Surrogate-model predictions

compound	space group	system	method	result
4H-SiC	-	Al substitutional on Si adjacent to a vanadium interstitial	ML-estimated HSE06	binding energy (positive if they attract) (Al_Si(-1) + vanadium_i(+3) → Al_Si–vanadium_i(+2)) 1.85 eV
A-La<sub>2</sub>O<sub>3</sub>	-	C substitutional on La adjacent to a N interstitial	estimated HSE06	binding energy (positive if they attract) (C_La(+1) + N_i(+1) → C_La–N_i(+2)) 1.23 eV
Al1 N1	-	As substitutional on N adjacent to a Si substitutional on Al	surrogate HSE06	binding energy (positive if they attract) (As_N(0) + Si_Al(+1) → As_N–Si_Al(+1)) 0.35 eV
β-Si<sub>3</sub>N<sub>4</sub>	-	As substitutional on N adjacent to a C substitutional on N	surrogate HSE06	binding energy (positive if they attract) (As_N(0) + C_N(-1) → As_N–C_N(-1)) 0.13 eV
Ge	-	substitutional In atom adjacent to a Mn interstitial	estimated HSE06	binding energy (positive if they attract) (between neutral defects) 1.14 eV
Si	-	substitutional Al atom adjacent to a substitutional Ti atom	ML-HSE06	binding energy (positive if they attract) (Fermi level at the conduction band's bottom) 0.03 eV
tungstenite (WS<sub>2</sub>)	P6<sub>3</sub>/mmc	C substitutional on W adjacent to a Si substitutional on S	ML-estimated HSE06	binding energy (positive if they attract) (C_W(0) + Si_S(0) → C_W–Si_S(0)) 1.51 eV
β-Ga<sub>2</sub>O<sub>3</sub>	C2/m	Hf substitutional on Ga adjacent to a K interstitial	estimated HSE06	binding energy (positive if they attract) (Fermi level at mid-gap) -0.34 eV
monoclinic HfO<sub>2</sub>	P2<sub>1</sub>/c	Br substitutional on O adjacent to a Si substitutional on Hf	surrogate HSE06	binding energy (positive if they attract) (Fermi level at the host's own trapped hole's level) 1.27 eV
α-quartz SiO2	P3221	Se on O's site next to interstitial Li	surrogate HSE06	binding energy (positive if they attract) (Fermi level at mid-gap) -0.01 eV
2H-WSe<sub>2</sub>	P6<sub>3</sub>/mmc	Mn substitutional on W adjacent to a missing W atom	surrogate HSE06	binding energy (positive if they attract) (Mn_W(0) + v_W(-2) → Mn_W–v_W(-2)) 0.69 eV
Te1 Zn1	-	Cu interstitial adjacent to a F interstitial	estimated HSE06	binding energy (positive if they attract) (Cu_i(+1) + F_i(-1) → Cu_i–F_i(0)) 0.55 eV